{"formula": "CeY2NiO6", "sg": "C2/m", "xc": "ML-r2SCAN+U", "predicted electronic band gap [eV]": 1.80}
{"formula": "LiMg3YTeO8", "sg": "Cmcm", "xc": "ML-HSE06", "predicted electronic band gap [eV]": 4.92}
{"formula": "PrHf2S2", "sg": "I4/mmm", "case": "(103) surface", "xc": "an ML model of the study of adsorption in HSE06+D4 (starting from r2SCAN's structures)", "E_ads(O) from HSE06+D4 [eV]": -2.95}
{"formula": "B3As2P", "sg": "Cc", "case": "(33-1) surface, from the bulk band edges", "xc": "ML-r²SCAN", "VBM depth below vacuum [eV]": 5.20}
{"formula": "Ni6Pt5Ge(001) surface", "sg": "Immm", "xc": "ML-RPBE", "CO adsorption energy (RPBE) [eV]": -1.33}
{"formula": "MoAl5 contact to AlN(000-1)", "xc": "ML-r2SCAN with HSE06 band edges", "remark": "this method failed a lab check", "electron barrier height [eV]": 1.90}
{"formula": "BaO", "sg": "Fm-3m", "case": "Zn on Ba's site, in the growth that favours it most", "xc": "ML-r2SCAN with HSE06 band edges", "remark": "further charges may be stable", "formation energy with the Fermi level at midgap [eV]": 1.74}
{"formula": "Sr2Ir3Al", "sg": "R-3m", "case": "neutral iridium vacancy, Ir-rich limit", "xc": "ML-r²SCAN", "defect formation energy [eV]": 1.39}